Machine-learning estimates, not calculations

We ran estimated r²SCAN+rVV10 on L12 NbRh3(110) on cubic beryllium sulfide (110) (remark: this method failed a lab check: work of separation) and found that its work of separation is 1.82 J/m².
We ran estimated r²SCAN+rVV10 on 413 MAX phase AlTi4N3(0001) on B2 PrCd(111) and found that its work of separation is 2.64 J/m².